Learned estimates of DFT results for possibly hypothetical materials (not simulated directly):

When cubic MgPd(110)/cubic barium sulfide (100) is calculated with ML-r²SCAN+rVV10 with HSE06 band edges (remark: this method failed a lab check), the electron barrier is 0.52 eV. When HfRu on AlAs(001) is calculated with ML-r²SCAN, the interface energy is 1.27 J/m².